ML estimates for real and hypothetical materials.

Compound & Symmetry & Theory & Shear modulus of elasticity [GPa] \\
\hline
C$_{14}$H$_{10}$FNOS & P-1, no. 2 & ML-r2SCAN+rVV10 & 5.2 \\
Zr4MnBe3GeIr3 & Cm & ML-DFT (r2SCAN) & 82 \\
Hf$_2$Ta$_3$GaSb$_4$Os$_7$ & P-1, no. 2 & ML-DFT (r2SCAN) & 93 \\
Cu$_4$MnZr & P4/mmm, no. 123 & ML-DFT (r2SCAN) & 47.6 \\
Pb$_2$Hf$_3$As$_2$ & P4/mmm, no. 123 & ML-DFT (r2SCAN) & 22.6 \\
Pt$_2$Pd$_4$Fe$_6$LaCa$_3$ & P-31m, no. 162 & ML-DFT (r2SCAN) & 32.8 \\
GaAu$_2$Zr & Fm-3m, no. 225 & ML-DFT (r2SCAN) & 16.7 \\
Hg$_5$Fe$_2$Al$_3$Nd$_5$O$_{20}$ & P-1, no. 2 & ML-DFT (r2SCAN) & 51 \\
Zr$_{10}$Cu$_4$Y$_5$N$_{20}$ & C2/m, no. 12 & ML-DFT (r2SCAN) & 87 \\
CaB$_6$ (calcium hexaboride) & P3m1, no. 156 & ML-DFT (r2SCAN) & 127 \\
Fe$_2$Tb$_4$O$_9$ & P2$_1$/c, no. 14 & ML-DFT (r2SCAN) & 59 \\
AuNi$_4$Cu$_3$Al$_{16}$ & R3c, no. 161 & ML-DFT (r2SCAN) & 72 \\